# Output of a DFT surrogate for real and hypothetical materials

amorphous Te37Al34Zr19La10 oxide; ML-DFT-r2SCAN (remark: a learned potential made the glass); ε$_{s}$: 15
Fm-3m HfN(100) on R-3m B6P(0001), fit 3; ML-r2SCAN+rVV10 with HSE06 band edges (remark: this method failed a lab check); barrier height Φ$_{Bn}$: 1.5 eV
intermetallic Cu$_{7}$Sn (P4/mmm); ML-r2SCAN+rVV10; enthalpy of formation: 0.0 eV atom⁻¹
amorphous Zr$_{0.7}$Al$_{0.3}$O$_{1.35}$N$_{0.34}$/4H-SiC heterojunction; ML-r2SCAN with hybrid band edges (remark: a learned potential made the glass; this method failed a lab check); electron injection barrier: 0.1 eV
Al$_{0.4375}$Ga$_{0.5625}$As$_{0.375}$P$_{0.625}$/AlGaAs (75% Al) interface, strained to GaAs (001); ML-HSE06 + spin-orbit coupling (remark: this method failed a lab check); CBO (second layer − the first layer): 0.1 eV
intermetallic YMo$_{11}$ (I4$_{1}$/amd), (101) surface plane; ML-DFT-r2SCAN; work function Φ: 3.6 eV
indium selenide (In$_{3}$Se$_{4}$) (I4/mmm); ML-r2SCAN, quasi-harmonic to first order; r2SCAN-calculated average linear thermal expansivity at room temperature: 17 ×10⁻⁶ K⁻¹
lithium magnesium ruthenium oxide (Li$_{2}$MgRuO$_{4}$) (P2/m); ML-DFT-r2SCAN; B$_{0}$: 127 GPa